Machine-learning estimates, not calculations

Crystal; Method; Remark; Interfacial work of separation [J/m2]
cubic calcium (110)/fcc copper (100) interface; ML-r²SCAN+rVV10; -; 1.92
P4132 Ta3Al2C(100) on Pbcn W2C(111); ML-r²SCAN+rVV10; -; 5.43
tetragonal dinickel boride (101)/tetragonal diplatinum silicide (101) interface; ML-r²SCAN+rVV10; -; 3.18
orthorhombic AuSn₄ (001)/cubic aluminum antimonide (110) interface; ML-r²SCAN+rVV10; this method failed a lab check: work of separation; 0.74
cubic Laves phase ScNi₂ (111)/tetragonal CoPt (001) interface; ML-r²SCAN+rVV10; -; 4.45
hexagonal tantalum diboride (0001)/B2 NdZn (110) interface; ML-r²SCAN+rVV10; -; 3.43
Pm-3m NiAl(110) on Pm-3m ZrRh3(110); ML-r²SCAN+rVV10; -; 4.36
cubic Laves phase NdMg₂ (111)/monoclinic Ni₃Sn₄ (100) interface; ML-r²SCAN+rVV10; -; 2.87
tantalum nitride (101̄0) (P6̄m2)/rhombohedral KHoS₂ (101̄4) interface; ML-r²SCAN+rVV10; this method failed a lab check: work of separation; 0.76
monoclinic titanium monoxide (001)/tetragonal FeNi (101) interface; ML-r²SCAN+rVV10; -; 2.64
cubic lanthanum (110)/rhombohedral HgIn (112̄0) interface; ML-r²SCAN+rVV10; -; 2.42
rhombohedral Ti₅Al₂C₃ (0001)/grossite calcium dialuminate (100) interface; ML-r²SCAN+rVV10; this method failed a lab check: work of separation; 2.27